Properties predicted by machine learning for real and hypothetical materials.

PbZr0.5Ti0.5O3/BaSnO3 heterostructure on Ba0.5Sr0.5TiO3(001) by an ML model of a dielectric-dependent hybrid+SOC (remark: this method failed a lab check) → conduction band step from PbZr0.5Ti0.5O3 to BaSnO3 -1.07 eV
BaTiO3/K0.5Ag0.5TaO3 heterostructure on LaScO3(001) by an ML model of a dielectric-dependent hybrid+SOC (remark: this method failed a lab check) → conduction band step from BaTiO3 to K0.5Ag0.5TaO3 0.30 eV
β-Al0.75In0.25GaO3/β-AlGaO3 heterostructure on β-Al0.25In0.25Ga1.5O3(010) by an ML model of a dielectric-dependent hybrid+SOC (remark: this method failed a lab check) → conduction band step from β-Al0.75In0.25GaO3 to β-AlGaO3 0.53 eV
LaGaO3/SrHfO3 on K0.5Na0.5TaO3(001) by an ML model of a dielectric-dependent hybrid+SOC (remark: this method failed a lab check) → conduction band step from LaGaO3 to SrHfO3 0.33 eV
CaTiO3/LaGa0.5Sc0.5O3 heterostructure on KTaO3(001) by an ML model of a dielectric-dependent hybrid+SOC (remark: this method failed a lab check) → conduction band step from CaTiO3 to LaGa0.5Sc0.5O3 2.76 eV
SrTiO3/Sr0.5Pb0.5Hf0.5Ge0.5O3 heterostructure on NdGaO3(001) by an ML model of a dielectric-dependent hybrid+SOC (remark: this method failed a lab check) → conduction band step from SrTiO3 to Sr0.5Pb0.5Hf0.5Ge0.5O3 1.33 eV
SrHfO3/BiScO3 heterostructure on Ca0.5Pb0.5HfO3(001) by an ML model of a dielectric-dependent hybrid+SOC (remark: this method failed a lab check) → conduction band step from SrHfO3 to BiScO3 -1.60 eV
LaGa0.75Sc0.25O3/SrSnO3 heterostructure on SrSnO3(001) by an ML model of a dielectric-dependent hybrid+SOC (remark: this method failed a lab check) → conduction band step from LaGa0.75Sc0.25O3 to SrSnO3 -2.61 eV
K0.5Ag0.5NbO3/CaSnO3 on Na0.5Ag0.5Ta0.5Nb0.5O3(001) by an ML model of a dielectric-dependent hybrid+SOC (remark: this method failed a lab check) → conduction band step from K0.5Ag0.5NbO3 to CaSnO3 1.36 eV
BaTi0.75Ge0.25O3/LaGa0.75Sc0.25O3 heterostructure on LaGa0.75Sc0.25O3(001) by an ML model of a dielectric-dependent hybrid+SOC (remark: this method failed a lab check) → conduction band step from BaTi0.75Ge0.25O3 to LaGa0.75Sc0.25O3 2.90 eV
CaSnO3/K0.5Ag0.5TaO3 on KTaO3(001) by an ML model of a dielectric-dependent hybrid+SOC (remark: this method failed a lab check) → conduction band step from CaSnO3 to K0.5Ag0.5TaO3 -0.38 eV
Sr0.5Ca0.5TiO3/KTa0.5Sb0.5O3 heterostructure on KTaO3(001) by an ML model of a dielectric-dependent hybrid+SOC (remark: this method failed a lab check) → conduction band step from Sr0.5Ca0.5TiO3 to KTa0.5Sb0.5O3 0.74 eV
BaTiO3/BiGaO3 heterostructure on SrZr0.75Hf0.25O3(001) by an ML model of a dielectric-dependent hybrid+SOC (remark: this method failed a lab check) → conduction band step from BaTiO3 to BiGaO3 0.42 eV
β-(In0.25Ga0.75)2O3/β-Al0.25In0.25Ga1.5O3 heterostructure on β-Ga2O3(001) by an ML model of a dielectric-dependent hybrid+SOC (remark: this method failed a lab check) → conduction band step from β-In0.5Ga1.5O3 to β-Al0.25In0.25Ga1.5O3 0.35 eV
β-AlGaO3/β-Al0.75Ga1.25O3 on β-Al1.5Ga0.5O3(001) by an ML model of a dielectric-dependent hybrid+SOC (remark: this method failed a lab check) → conduction band step from β-AlGaO3 to β-Al0.75Ga1.25O3 -0.31 eV
NaTa0.25Nb0.75O3/AgTaO3 heterostructure on BaTiO3(001) by an ML model of a dielectric-dependent hybrid+SOC (remark: this method failed a lab check) → conduction band step from NaTa0.25Nb0.75O3 to AgTaO3 0.46 eV
β-Al0.75In0.25GaO3/β-(Al0.25Ga0.75)2O3 heterostructure on β-In0.25Ga1.75O3(001) by an ML model of a dielectric-dependent hybrid+SOC (remark: this method failed a lab check) → conduction band step from β-Al0.75In0.25GaO3 to β-Al0.5Ga1.5O3 -0.10 eV
Ba0.5Pb0.5Ti0.5Ge0.5O3/SrTiO3 heterostructure on CaZr0.5Ge0.5O3(001) by an ML model of a dielectric-dependent hybrid+SOC (remark: this method failed a lab check) → conduction band step from Ba0.5Pb0.5Ti0.5Ge0.5O3 to SrTiO3 -0.65 eV
β-Al0.75In0.25GaO3/β-Al0.75Ga1.25O3 on β-In0.25Ga1.75O3(001) by an ML model of a dielectric-dependent hybrid+SOC (remark: this method failed a lab check) → conduction band step from β-Al0.75In0.25GaO3 to β-Al0.75Ga1.25O3 0.14 eV
KSbO3/Sr0.5Ca0.5Zr0.5Hf0.5O3 heterostructure on K0.5Ag0.5SbO3(001) by an ML model of a dielectric-dependent hybrid+SOC (remark: this method failed a lab check) → conduction band step from KSbO3 to Sr0.5Ca0.5Zr0.5Hf0.5O3 3.95 eV
KTaO3/SrGeO3 heterostructure on GdScO3(001) by an ML model of a dielectric-dependent hybrid+SOC (remark: this method failed a lab check) → conduction band step from KTaO3 to SrGeO3 -1.27 eV
La0.5Bi0.5Al0.25Sc0.75O3/Ba0.5Ca0.5Sn0.75Ti0.25O3 heterostructure on BaHf0.5Ti0.5O3(001) by an ML model of a dielectric-dependent hybrid+SOC (remark: this method failed a lab check) → conduction band step from La0.5Bi0.5Al0.25Sc0.75O3 to Ba0.5Ca0.5Sn0.75Ti0.25O3 -0.26 eV
LaSc0.5In0.5O3/SrHfO3 heterostructure on SrTiO3(001) by an ML model of a dielectric-dependent hybrid+SOC (remark: this method failed a lab check) → conduction band step from LaSc0.5In0.5O3 to SrHfO3 -0.71 eV
Ca0.5Pb0.5Zr0.75Ti0.25O3/PbTiO3 on SrHf0.25Ti0.75O3(001) by an ML model of a dielectric-dependent hybrid+SOC (remark: this method failed a lab check) → conduction band step from Ca0.5Pb0.5Zr0.75Ti0.25O3 to PbTiO3 -1.00 eV